# A fitted model's guesses for known or invented materials

formula  space group  method  imaginary part of the interband dielectric function at 2 eV
Ca2Au3P  Pmm2  ML-r²SCAN  8.7
Ti21VMo2C7O29  P-3m1  ML-r²SCAN  5.81
LuLi3  Fm-3m  ML-r²SCAN  8.7
SrMg2Fe3Cu3P3  P6_3/mmc  ML-r²SCAN  15.9
Zr3Fe2Cu3O3  P-62m  ML-r²SCAN  16.7
SrMg8Al2Ga2  Cm  ML-r²SCAN  28.7
Y2Rh4Mg2B  I4/mmm  ML-r²SCAN  16.9
V2Co5Rh5  Pnnm  ML-r²SCAN  41.9
HfAg2InSe4  I222  ML-r2SCAN+rVV10  3.46
Pd2AuAg3Al4  P-4m2  ML-r²SCAN  12.7
Sn3YSc3Te8  R-3m  ML-r2SCAN+rVV10  12.9
TiV3B8  P6/mmm  ML-r²SCAN  17.7
Ba2AuZn3  Cm  ML-r²SCAN  14.8
TiGa3Si2  Cmc2_1  ML-r²SCAN  35.5
SrY2Se3  P-3m1  ML-r2SCAN+rVV10  2.43
LaYMg4  P4mm  ML-r²SCAN  17.5
Sr3Zr6In7As3C  P-1  ML-r²SCAN  18.6
HfTaZr4  F-43m  ML-r²SCAN  23.2
Y2Al3Si4  I4/mmm  ML-r²SCAN  28.7
CoNi2Al  P4/mmm  ML-r²SCAN  22.6
Y6Ni5In  Cmmm  ML-r²SCAN  10.2
La8Mg2MnCu2Ir  C2/m  ML-r²SCAN  16.0
Cr3NbS8  R-3m  ML-r²SCAN  6.12
Sc3VNb4  P2_1/m  ML-r²SCAN  21.4
K3Ni20  P2_13  ML-r²SCAN  16.8
CuGeIn2Te4  I-42m  ML-r2SCAN+rVV10  7.0
Pt3Tl2S2  R-3m  ML-r²SCAN  11.8
MnNi3Ge2  P6_3/mmc  ML-r²SCAN  17.1
SrNiPdMn2  R-3c  ML-r²SCAN  15.3
V2MnPd8  C2/m  ML-r²SCAN  30.6
Y3Ge3Rh4  C2/m  ML-r²SCAN  18.1
Pt8Ge2B  C2/m  ML-r²SCAN  21.6